Estimates, from a fitted model

For each compound: ML-estimated work function [electron volts]; ML-estimated melting point [kelvin]; ML-estimated θ_D [K]; ML-estimated formation enthalpy [eV per atom]
CuSc(SbSe<sub>3</sub>)<sub>2</sub> is 5.2 999 198 -0.65
La2Ge0.1815C2.8435 is 2.6 1869 343 -0.37
Co<sub>0.98</sub>Ir<sub>0.02</sub> is 4.9 1717 444 0.00
BiS<sub>2</sub>SbTe [R-3m] is 5.2 932 190 -0.26
VGa<sub>4</sub> is 4.3 955 336 -0.17
Er<sub>3</sub>Y<sub>13</sub>Te<sub>24</sub> is 4.5 1729 205 -1.6
Al0.4F0.6 is 4.1 782 418 -2.9
V<sub>0.92</sub>W<sub>0.08</sub> is 4.3 2033 374 -0.03
Cu<sub>0.7</sub>Co<sub>0.3</sub> is 4.6 1230 365 0.07
PbBi<sub>0.15</sub>Sb<sub>1.85</sub>Te<sub>4</sub> [R-3m] is 5.0 851 165 -0.20
P0.9958Rh0.0042 is 4.2 930 306 -0.04
Zr3.9Ir0.1Re2O is 3.4 2141 269 -1.1